amorphous Co66Si34 oxide by ML-r²SCAN with HSE06's shift (remark: a learned potential made the glass; this method failed a lab check) → predicted Tauc optical gap 4.1 eV
Be2TlZn2GaTe3Se3 (space group P-1), Li on Zn's site by ML-r²SCAN+rVV10 with HSE06 band edges (remark: further charges may be stable) → E(-/0) - E$_{VBM}$ 0.1 eV
Zn$_{2}$PtFe (space group F$\bar{4}$3m, no. 216), (210) face by ML-r2SCAN → r²SCAN adsorption energy of O -0.4 eV
AuRb$_{5}$O$_{2}$Br$_{2}$ (space group Pbam, no. 55) by ML-r²SCAN+rVV10 → effective mass of a hole (m*$_{h}$) 7 m0
amorphous Sn$_{15.8}$Ga$_{7.7}$Mg$_{8.1}$In$_{6.9}$O$_{61.5}$ by ML-r²SCAN+rVV10 (remark: a learned potential made the glass) → Young's modulus (Y) 124 GPa
WAlLa$_{2}$N$_{5}$ (space group Cc, no. 9), $\mathrm{N_{La}}$, in the growth environment that most promotes this defect by ML-r²SCAN with HSE06 band edges (remark: further charges may be stable) → defect formation energy at mid-gap 5.9 eV
BaSnO$_{3}$/Ba$_{0.5}$Sr$_{0.5}$Zr$_{0.25}$Hf$_{0.75}$O$_{3}$ interface on KTa$_{0.25}$Nb$_{0.75}$O$_{3}$(001) by an ML model of a dielectric-dependent hybrid with spin–orbit coupling (remark: this method failed a lab check) → hole barrier from the first layer into the second layer -0.2 eV
AuSn$_{4}$ (001) contact on hexagonal MoS$_{2}$ (0001), lattice match 2 by ML-r²SCAN+rVV10 with HSE06 band edges (remark: this method failed a lab check) → electron Schottky barrier 0.4 eV
SrBa$_{3}$C$_{4}$O$_{12}$ (space group P1, no. 1), evaluated at temperature T = 300 K by ML-r2SCAN → phonon thermal conductivity of the isotopically pure crystal 0.9 W m⁻¹ K⁻¹
P4/mmm MnPt(001) on Fm-3m Rb2S(111) by ML-r²SCAN+rVV10 with HSE06 band edges (remark: this method failed a lab check) → electron Schottky barrier 0.8 eV
amorphous La$_{21.5}$Al$_{9.2}$Si$_{7.7}$O$_{61.5}$ by ML-r2SCAN (remark: a learned potential made the glass) → formation energy per atom -3.5 eV atom⁻¹
InCdAgS$_{3}$ (space group Cm, no. 8), evaluated at temperature T = 300 K by ML-r²SCAN+rVV10 → phonon thermal conductivity of the isotopically pure crystal 1.1 W m⁻¹ K⁻¹
Mn2AuS4 (space group Fd-3m) by ML-r2SCAN → G-modulus 19 GPa
In$_{3}$RbSb$_{2}$S$_{2}$ (space group I$\bar{4}$m2, no. 119), (001) face by ML-r²SCAN+rVV10 → ionization potential (IP) 2.4 eV
Ge$_{2}$In (space group P4/mmm, no. 123) by ML-r2SCAN → bulk elastic modulus 56 GPa
Sc$_{2}$Sr$_{3}$P$_{4}$ (space group Pnma, no. 62) by ML-DD-r²SCANH with spin-orbit coupling → predicted E$_{gap}$ 2.1 eV
InAs$_{0.75}$P$_{0.25}$/Al$_{0.4375}$Ga$_{0.5625}$As$_{0.25}$Sb$_{0.75}$ interface on InP(001) by ML-HSE06 with spin–orbit coupling (remark: this method failed a lab check) → electron barrier from the first layer into the second layer 1.1 eV
BiSBr (space group P4/nmm, no. 129) by ML-r2SCAN (remark: without LO-TO splitting) → highest phonon wavenumber at q = 0 (without LO–TO splitting) 289 cm-1
Cd$_{13}$Tl$_{4}$TeSe$_{18}$ (space group P$\bar{1}$, no. 2), $\mathrm{Sb_{Te}}$ by ML-HSE06 (remark: further charges may be stable) → E(0/+) - E$_{VBM}$ 0.4 eV
In5Co2O12 (space group P1) by ML-r²SCAN+U → effective mass of a hole (m*$_{h}$) 6 m0
Fr$_{2}$Si$_{2}$Sn$_{2}$O$_{9}$ (space group Imm2, no. 44) by ML-r2SCAN → high-frequency relative permittivity 3.1
Al$_{0.5}$Zr$_{0.5}$O$_{1.27}$N$_{0.32}$ deposited on GaN by ML-r²SCAN with hybrid band edges (remark: a learned potential made the glass; this method failed a lab check) → conduction band discontinuity (insulator relative to the semiconductor) 1.4 eV
LiLa2Ag10ClF20 (space group I-4m2) by ML-HSE06 → predicted E$_{gap}$ 0.0 eV
amorphous Ta$_{19.8}$Ti$_{10.2}$O$_{70}$ by ML-r²SCAN+rVV10 (remark: a learned potential made the glass) → formation energy per atom -3.1 eV atom⁻¹